Estimates, from a fitted model

ML-estimated lattice constant a [ångströms]:
SmFe0.95Ru0.05AsO0.81F0.19 (P4/nmm) is 3.976
tetragonal PrIrIn$_5$ (P4/mmm, no. 123) is 4.660
cubic Hf$_{0.04}$Ti$_{0.96}$GaGe (F$\bar{4}$3m, no. 216) is 4.909
GaSb12Os4 (Im-3) is 8.98
SrMn2Fe2O8 (I41cd) is 7.09
tetragonal SmMn$_2$Ni$_{10}$ (I4/mmm, no. 139) is 6.52
InCd2 (Fd-3m) is 7.12
tetragonal Tm$_2$Co$_3$Si$_5$ (P4/mnc, no. 128) is 8.17
trigonal Ga$_3$Li$_9$O$_{29}$V$_8$ (P$\bar{3}$c1, no. 165) is 8.05
tetragonal EuGe$_2$Ru$_2$ (I4/mmm, no. 139) is 4.165
hexagonal CeLaNi$_7$ (P6$_3$/mmc, no. 194) is 5.341
hexagonal Sb$_2$NiTi$_6$ (P$\bar{6}$2m, no. 189) is 7.50
tetragonal MgB$_{1.98}$C$_{0.02}$H$_8$ (P4$_2$nm, no. 102) is 7.42
trigonal Ge$_{1.928}$Sb$_{1.82}$Te$_{4.58}$Pd$_{0.06}$Pb$_{0.613}$ (P$\bar{3}$m1, no. 164) is 4.289
tetragonal BaNb$_3$ (P4/mmm, no. 123) is 4.258
cubic MnPb$_2$SO$_6$ (Fm$\bar{3}$m, no. 225) is 8.62
rhombohedral Si$_2$Ge$_3$Se$_3$ (R$\bar{3}$, no. 148) is 5.721
hexagonal K$_3$PF$_8$ (P6$_3$mc, no. 186) is 7.90
tetragonal Sr$_{1.6}$Ba$_{0.4}$Ag$_{1.854}$ZnSe$_2$O$_2$ (I4/mmm, no. 139) is 4.209
cubic CsPt$_{13}$ (Fm$\bar{3}$c, no. 226) is 9.09
cubic Al$_4$Si$_3$ (I$\bar{4}$3d, no. 220) is 8.45
hexagonal SrNiRh (P6$_3$/mmc, no. 194) is 6.045
cubic NdLi$_2$ (Fd$\bar{3}$m, no. 227) is 8.64
rhombohedral BaTi$_{0.2}$Mn$_{0.8}$O$_3$ (R$\bar{3}$m, no. 166) is 5.551